ML estimates for known or invented materials (not calculations)

1. TmPd2Si2 [I4/mmm], neutral Pd vacancy defect, palladium chemical potential at its upper limit: ML-DFT (r2SCAN) defect formation energy 1.89 eV
2. LaPtO3 [Pmm2], neutral O vacancy defect, oxygen chemical potential at its upper limit: ML-DFT (r2SCAN) defect formation energy 2.00 eV
3. Be2VN3 [Cc], neutral N vacancy defect, nitrogen chemical potential at its upper limit: ML-DFT (r2SCAN) defect formation energy 2.91 eV
4. LaGa4Pt [Cmmm], neutral Ga vacancy defect, gallium chemical potential at its upper limit: ML-DFT (r2SCAN) defect formation energy 0.79 eV